Estimates from a network trained on simulations for known or invented materials (not simulated directly):

We ran ML-r²SCAN on the (130) surface of LaIr2Zr3 [Cmcm] and found that its electron work function is 3.33 eV.